NbNiCu [P-6m2] was studied in ML-r2SCAN, where its plasma frequency equals 5.9 eV.
Within ML-r2SCAN, orthorhombic Y₃ZnGa₂Cu₄ intermetallic [Cmmm, orthorhombic] is found to have a plasma frequency of 4.2 eV.
ZrAlP4Au6 [P-6m2] was studied in ML-r2SCAN, where its plasma frequency equals 3.2 eV.
tetragonal AsCa₂MgN [P4/mmm, tetragonal] was studied in ML-r2SCAN, where its plasma frequency equals 1.3 eV.
Within ML-r2SCAN, ZnCu2Bi9 [Cmcm] is found to have a plasma frequency of 4.6 eV.
Within ML-r2SCAN, Zr3Al12PdPt20Au4 [P-4m2] is found to have a plasma frequency of 3.6 eV.
orthorhombic ordered Hf₀.₇₅Zr₀.₂₅Co₂ [Fmm2, orthorhombic] was studied in ML-r2SCAN, where its plasma frequency equals 2.4 eV.
tetragonal lanthanum rhodium palladium germanide (LaRhPdGe₂) [P4/nmm, tetragonal] was studied in ML-r2SCAN, where its plasma frequency equals 4.1 eV.